Estimated by a model fitted to DFT

Ge, F_Ge bound to a nearest-neighbour Ge vacancy [-1], diamond-cubic by ML-r2SCAN => migration enthalpy 1.38 eV
4H-SiC, Mg substituting C and migrating via a C vacancy [-3] by ML-estimated r2SCAN => migration energy 4.06 eV
ZnTe, interstitial Ge atom with charge 0, zinc-blende by estimated HSE06 => migration enthalpy 0.59 eV
LiTaO3 in R3c, interstitially diffusing Co with charge 0, rhombohedral by estimated r2SCAN => energy barrier for diffusion (excluding formation) 0.68 eV
ZnS in F-43m, Te on the S site paired with a S vacancy, q = +2, zinc-blende by ML-estimated r2SCAN => migration barrier 2.03 eV
zinc-blende GaP, +2 state of substitutional Te on the P sublattice diffusing with a P vacancy by ML-r2SCAN => activation energy for migration 2.98 eV
YF3 in Pnma, interstitial tin diffusion, orthorhombic, charge 0 by ML-HSE06 => activation energy for migration 0.7 eV
zincblende indium phosphide in F-43m, No. 216, vanadium diffusing interstitially, 3+ charge state by ML-estimated DFT-r2SCAN => migration barrier 1.41 eV
zinc-blende AlAs, Mo interstitial carrying total charge +2 by ML-estimated r2SCAN => kinetic barrier to long-range diffusion 1.43 eV
SnO in P4/nmm, interstitial I atoms in the -1 charge state, tetragonal by ML-r2SCAN => migration energy 0.32 eV
BeO in P63mc, interstitial Te in charge state 0, wurtzite by surrogate r2SCAN => kinetic barrier to long-range diffusion 1.61 eV
GeO2 in P42/mnm, Fe migration by the interstitial mechanism, rutile, charge 0 by ML-predicted r2SCAN => energy barrier for diffusion (excluding formation) 0.39 eV